Surrogate-model predictions for possibly hypothetical materials

With ML-r2SCAN with HSE06 band edges, we obtain for the V₂C/β-Ga₂O₃(001) metal-semiconductor junction (remark: this method failed a lab check) an electron barrier height of 0.07 eV.
Calculations on ScSn2 on Si(001), with segregated Se with ML-r2SCAN with HSE06 band edges (remark: this method failed a lab check) yield an electron barrier height of 0.08 eV.